Estimates for ideal, clean interfaces

Pnma SrRuO3(100) on P63/mmc Hf(10-11) by ML-predicted r2SCAN+rVV10 -> work of separation 4.48 J/m²
MgSc2S4(110) [Fd-3m] on a NaO(10-10) [P-62m] substrate by ML-predicted r2SCAN+rVV10 -> work of separation 1.35 J/m²
ZrO2(110) [Fm-3m] on a RbDyO2(10-14) [R-3m] substrate by ML-predicted r2SCAN+rVV10 -> work of separation 1.63 J/m²
BiTi8O7(010) [Cmmm] on a Ca2AsI(0001) [R-3m] substrate by ML-predicted r2SCAN+rVV10 (remark: this method failed a lab check: work of separation) -> work of separation 0.39 J/m²
NiSi2(110) [Fm-3m] on a PtGe2(010) [Pnnm] substrate by ML-predicted r2SCAN+rVV10 -> work of separation 1.89 J/m²
Al(100) [Fm-3m] on a TlInTe2(100) [I4/mcm] substrate by ML-predicted r2SCAN+rVV10 (remark: this method failed a lab check: work of separation) -> work of separation 0.43 J/m²
NbSi2(10-10) [P6_222] on a W5Si3(100) [I4/mcm] substrate by ML-predicted r2SCAN+rVV10 -> work of separation 3.38 J/m²
CoGa(110) [Pm-3m] on a LuMg(110) [Pm-3m] substrate by ML-predicted r2SCAN+rVV10 -> work of separation 2.94 J/m²
GaGeTe(0001) [R-3m] on a CuInSe2(110) [I-42d] substrate by ML-predicted r2SCAN+rVV10 -> work of separation 0.21 J/m²
Pm-3m TiRu(100) on Pmc21 AlGaN2(110) [wurtzite (10-10)] by ML-predicted r2SCAN+rVV10 (remark: this method failed a lab check: work of separation) -> work of separation 2.85 J/m²
TbHg(111) [Pm-3m] on an InSb(110) [F-43m] substrate by ML-predicted r2SCAN+rVV10 (remark: this method failed a lab check: work of separation) -> work of separation 1.91 J/m²
P-6m2 MoC(10-11) on Pm-3m TmTl(110) by ML-predicted r2SCAN+rVV10 -> work of separation 2.96 J/m²